Compound	Functional	Remark	Density ρ [g/cc]
melt-quenched amorphous Al<sub>6</sub>Hf<sub>31</sub>Ni<sub>63</sub>	ML-r²SCAN	a learned potential made the glass	11.23
glassy Nb<sub>2</sub>O<sub>5</sub>/HfO<sub>2</sub>-doped GeO<sub>2</sub> (14.9 mol% Nb<sub>2</sub>O<sub>5</sub> and 5.7 mol% HfO<sub>2</sub>)	ML-r²SCAN+rVV10	a learned potential made the glass	4.01
glassy In<sub>2</sub>O<sub>3</sub>-HfO<sub>2</sub>-ZnO (27.4 mol% In<sub>2</sub>O<sub>3</sub> and 24.2 mol% ZnO, balance HfO<sub>2</sub>)	ML-r²SCAN+rVV10	a learned potential made the glass	7.76
glassy ZrO<sub>2</sub>-MgO (41 mol% MgO, balance ZrO<sub>2</sub>)	ML-r²SCAN+rVV10	a learned potential made the glass	4.72
glassy Zn<sub>0.86</sub>Ge<sub>0.09</sub>In<sub>0.05</sub>O<sub>1.115</sub>	ML-r²SCAN+rVV10	a learned potential made the glass	5.50
glassy Si<sub>0.63</sub>Al<sub>0.37</sub>O<sub>x</sub>N<sub>y</sub> (N/(N+O) = 0.33)	ML-r²SCAN+rVV10	a learned potential made the glass	2.82
glassy MgO-Li<sub>2</sub>O-B<sub>2</sub>O<sub>3</sub>-P<sub>2</sub>O<sub>5</sub> (15.5 mol% Li<sub>2</sub>O, 7.7 mol% B<sub>2</sub>O<sub>3</sub> and 5.8 mol% P<sub>2</sub>O<sub>5</sub>, balance MgO)	ML-r²SCAN+rVV10	a learned potential made the glass	2.72
glassy W<sub>0.72</sub>Te<sub>0.22</sub>La<sub>0.06</sub>O<sub>x</sub>N<sub>y</sub> (N/(N+O) = 0.13)	ML-r²SCAN+rVV10	a learned potential made the glass	6.03
amorphous Al44Mo26Si25Zr5 oxynitride with 44% N	ML-r²SCAN+rVV10	a learned potential made the glass	4.05
amorphous Ti64Al36 oxide	ML-r²SCAN+rVV10	a learned potential made the glass	3.70
amorphous Si28Te51Se21	ML-r²SCAN+rVV10	a learned potential made the glass	4.22
glassy As<sub>16</sub>Ge<sub>28</sub>Pb<sub>21</sub>Se<sub>35</sub>	ML-r²SCAN+rVV10	a learned potential made the glass	5.75
amorphous Lu69C31 oxide	ML-r²SCAN+rVV10	a learned potential made the glass	7.86
amorphous Sb37Ge30S33	ML-r²SCAN+rVV10	a learned potential made the glass	4.73
glassy Nb<sub>2</sub>O<sub>5</sub>-TiO<sub>2</sub>-ZrO<sub>2</sub> (36.7 mol% ZrO<sub>2</sub> and 26.6 mol% Nb<sub>2</sub>O<sub>5</sub>, balance TiO<sub>2</sub>)	ML-r²SCAN+rVV10	a learned potential made the glass	4.66
glassy ZnO-GeO<sub>2</sub>-WO<sub>3</sub>-Bi<sub>2</sub>O<sub>3</sub> (27.1 mol% GeO<sub>2</sub>, 27.1 mol% WO<sub>3</sub> and 4.2 mol% Bi<sub>2</sub>O<sub>3</sub>, balance ZnO)	ML-r²SCAN+rVV10	a learned potential made the glass	5.75